# A fitted model's guesses (not first-principles results)

Calculations on Zr on La's site in SrLaInO4 (space group Pca21) (in the growth that favours it most) with ML-r2SCAN with HSE06 band edges (remark: further charges may be stable) yield an E_form (EF at midgap) of 0.76 eV. Calculations on a Nd dopant on a La site (Nd_La) in AgLaCaTe3 (space group P21/m) (in the growth environment that most promotes this defect) with ML-r2SCAN+rVV10 with HSE06 band edges (remark: further charges may be stable) yield an E_form (EF at midgap) of 0.08 eV.